Bi3Sc5S in P6_3/mcm
functional: ML-DFT-HSE06
predicted band gap: 0.00 eV

In5TlS7 in P2_1/m
functional: ML-HSE06 with spin-orbit coupling
predicted band gap: 1.21 eV

Zn2SrRb2Se4 in C2/m
functional: ML-DFT-HSE06
predicted band gap: 2.63 eV

SrAgTeF in P4/nmm
functional: ML-DFT-HSE06
predicted band gap: 2.32 eV

C11H14Cl4O9Ca in P-1
functional: ML-DFT-HSE06
predicted band gap: 4.33 eV

Zn3FrF9 in P6/mmm
functional: ML-DFT-HSE06
predicted band gap: 0.00 eV

InBeLa3S7 in P6_3
functional: ML-DFT-HSE06
predicted band gap: 2.93 eV

SrIrSb4C6O6F26 in P1
functional: ML-DFT-HSE06
predicted band gap: 2.38 eV

BAsO3Se in P2_1
functional: ML-DFT-HSE06
predicted band gap: 3.06 eV

CaScS2F in P4/mmm
functional: ML-DFT-HSE06
predicted band gap: 1.92 eV

Sn2AtClF2 in P4/nmm
functional: ML-DFT-HSE06
predicted band gap: 2.25 eV

Ca2P2O7 in C2/m
functional: an ML model of an optimally tuned hybrid with spin-orbit coupling
predicted band gap: 9.26 eV

TlI in P4/nmm
functional: ML-DFT-HSE06
predicted band gap: 2.61 eV

Cs3Nd3PtO8 in C2/m
functional: ML-GW (G0W0 from r2SCAN)
remark: 4f levels left out
predicted band gap: 3.93 eV

La2AsO2 in P-3m1
functional: ML-DFT-HSE06
predicted band gap: 0.00 eV

MgAl2ScAsTe4 in R3m
functional: ML-G0W0 with spin-orbit coupling
predicted band gap: 1.61 eV

NbTi5Th5CoCa4O28 in P1
functional: ML-DFT-HSE06
predicted band gap: 3.60 eV

Ca3NpBi2RuO12 in Cmmm
functional: ML-DFT-HSE06
predicted band gap: 0.66 eV

LiSiPS in Pca2_1
functional: ML-DFT-HSE06
predicted band gap: 3.20 eV

Zr2Ca2N2O3 in C2/m
functional: ML-DFT-HSE06
predicted band gap: 2.97 eV

La7Te12 in P-6
functional: ML-DFT-HSE06
predicted band gap: 0.00 eV

AlSiCN in Pmn21
functional: ML-DFT-HSE06
predicted band gap: 4.03 eV

AlMn3La12Sb3As9 in P4/nmm
functional: ML-DFT-HSE06
predicted band gap: 0.00 eV

Cd2Mg3GeTeSe5 in C2
functional: ML-GW (G0W0 from HSE06)
predicted band gap: 2.33 eV

FeMgPO4 in Imma
functional: ML-DFT-HSE06
predicted band gap: 2.40 eV

HgNaP in P4/nmm
functional: ML-G0W0 with spin-orbit coupling
predicted band gap: 0.40 eV

Li5BrF4 in R-3m
functional: ML-DFT-HSE06
predicted band gap: 6.22 eV

HfNiAs2 in Pnma
functional: ML-DFT-HSE06
predicted band gap: 0.00 eV

olivine CoLiAsO4
functional: ML-DFT-HSE06
predicted band gap: 4.04 eV

VNiNaO4 in Pc
functional: ML-DFT-HSE06
predicted band gap: 3.94 eV

YAgTeSe in P21
functional: ML-DFT-HSE06
predicted band gap: 1.51 eV

GaAuSiO5 in Pnnm
functional: ML-DFT-HSE06
predicted band gap: 3.53 eV